Estimates, from a fitted model

For each compound: ML-estimated bandgap [eV]; ML-estimated Debye temperature Θ_D [kelvins]; ML-estimated bulk modulus [GPa]; ML-estimated temperature of fusion [K]
RhSI | 1.13, 200, 32.3, 1118
RbYSe3O8 | 4.55, 250, 27.6, 963
P0.6Pd0.4 | 1.06, 340, 119, 1136
iridium tin arsenide IrSn3As3 | 0.36, 270, 91, 1147
CaSbO2Cl | 3.78, 270, 44.2, 1169
Cs0.6Li0.4CuZrO3 | 2.87, 340, 80, 1505
CuScSe4 | 0.91, 250, 56, 1105
Ga1.9Cu0.07S2.93 | 2.68, 310, 49.7, 1378